# ML estimates for real and hypothetical materials

Q: What does ML-r²SCAN give for MnTi3S6 in R-3?
A: The average speed of sound is 3.9 km s⁻¹.